Surrogate-model predictions

At the ML-estimated r²SCAN+rVV10 level, a film of Ni5Ge3(110) on Li2O(111) (remark: this method failed a lab check: work of separation) shows a work of separation per unit area of 1 J m⁻².
According to ML-estimated r²SCAN+rVV10, a film of CoSi2(110) on ZrRh3(100) has a work of separation per unit area of 4.5 J m⁻².
At the ML-estimated r²SCAN+rVV10 level, a film of ZrW2(110) on La2TiO5(001) (remark: this method failed a lab check: work of separation) shows a work of separation per unit area of 2.3 J m⁻².
At the ML-estimated r²SCAN+rVV10 level, a film of TiC(100) on MoP2(021) shows a work of separation per unit area of 1.8 J m⁻².
According to ML-estimated r²SCAN+rVV10, a film of Tl(10-10) on Ti3Se4(11-20) has a work of separation per unit area of 0.4 J m⁻².
According to ML-estimated r²SCAN+rVV10, a film of IrO2(101) on Ta(100) has a work of separation per unit area of 5.4 J m⁻².
At the ML-estimated r²SCAN+rVV10 level, a film of Co2Si(001) on CrN(100) (remark: this method failed a lab check: work of separation) shows a work of separation per unit area of 2.1 J m⁻².
According to ML-estimated r²SCAN+rVV10, a film of LaPb3(100) on ScTaO4(010) (remark: this method failed a lab check: work of separation) has a work of separation per unit area of 1.2 J m⁻².
According to ML-estimated r²SCAN+rVV10, I4/mmm NbPd3(112) on C2/m NbSb2(10-1) has a work of separation per unit area of 2.2 J m⁻².
According to ML-estimated r²SCAN+rVV10, P63/mmc PtSn(10-10) on I4/mmm Mn3Ga(001) has a work of separation per unit area of 2.4 J m⁻².
At the ML-estimated r²SCAN+rVV10 level, Fm-3m HfB12(110) on P6/mmm LaGa2(10-12) shows a work of separation per unit area of 3 J m⁻².
At the ML-estimated r²SCAN+rVV10 level, a film of Ta(110) on TiSi(001) shows a work of separation per unit area of 4 J m⁻².
According to ML-estimated r²SCAN+rVV10, a film of CaZrO3(100) on Co3O4(110) has a work of separation per unit area of 2.5 J m⁻².
According to ML-estimated r²SCAN+rVV10, a film of Ta(100) on CsCl(110) (remark: this method failed a lab check: work of separation) has a work of separation per unit area of 0.5 J m⁻².
According to ML-estimated r²SCAN+rVV10, the Pt(111)/YAlO3(001) interface (remark: this method failed a lab check: a work of adhesion's change between two substrates) has an interface separation energy of 1.5 J m⁻².
According to ML-estimated r²SCAN+rVV10, a film of Pt2Ge3(001) on LaSn3(100) has a work of separation per unit area of 1.8 J m⁻².
According to ML-estimated r²SCAN+rVV10, a film of SnO(001) on SrCuAs(10-10) has a work of separation per unit area of 0.6 J m⁻².
At the ML-estimated r²SCAN+rVV10 level, Fe(110) on W-ended W2B(001) (CuAl2 structure) (remark: this method has passed no lab check, and failed one on pairs that react) shows an interface separation energy of 5.6 J m⁻².
According to ML-estimated r²SCAN+rVV10, a film of NbSe2(0001) on rock-salt NbN(100) has a work of separation per unit area of 1.7 J m⁻².
At the ML-estimated r²SCAN+rVV10 level, a film of TiB2(0001) on Zn2V2O7(021) (remark: this method failed a lab check: work of separation) shows a work of separation per unit area of 4.4 J m⁻².
At the ML-estimated r²SCAN+rVV10 level, a film of CoGa3(001) on InGaAs2(100) [zincblende (110)] (remark: this method failed a lab check: work of separation) shows a work of separation per unit area of 1.5 J m⁻².
At the ML-estimated r²SCAN+rVV10 level, a film of YMg(110) on Y5Si3(10-10) shows a work of separation per unit area of 2.1 J m⁻².
At the ML-estimated r²SCAN+rVV10 level, I-42d AgAlS2(110) on P-3m1 HfS2(0001) shows a work of separation per unit area of 0.2 J m⁻².
At the ML-estimated r²SCAN+rVV10 level, a film of TiRu(110) on MgF2(110) (remark: this method failed a lab check: work of separation) shows a work of separation per unit area of 0.9 J m⁻².
At the ML-estimated r²SCAN+rVV10 level, I4/mmm La2BiO2(103) on C2/m In2Ge2O7(110) (remark: this method failed a lab check: work of separation) shows a work of separation per unit area of 1.5 J m⁻².
According to ML-estimated r²SCAN+rVV10, a film of Ag(111) on TiAl3(001) has a work of separation per unit area of 2.5 J m⁻².
At the ML-estimated r²SCAN+rVV10 level, P-6m2 WN(10-10) on P-3m1 AgScSe2(10-10) (remark: this method failed a lab check: work of separation) shows a work of separation per unit area of 0.4 J m⁻².
At the ML-estimated r²SCAN+rVV10 level, a film of LaMg3(100) on YSi(001) shows a work of separation per unit area of 1.9 J m⁻².
At the ML-estimated r²SCAN+rVV10 level, a film of hexagonal Co(0001) on Ti3O(10-11) shows a work of separation per unit area of 4.1 J m⁻².
At the ML-estimated r²SCAN+rVV10 level, a film of hexagonal NbN(10-10) on Ta5B6(111) shows a work of separation per unit area of 2.7 J m⁻².
At the ML-estimated r²SCAN+rVV10 level, a film of ZnIn2Te4(100) on SiC(100) [F-43m] shows a work of separation per unit area of 2.5 J m⁻².
According to ML-estimated r²SCAN+rVV10, a film of ScB2(0001) on rhombohedral InSe(0001) (remark: this method failed a lab check: work of separation) has a work of separation per unit area of 1.9 J m⁻².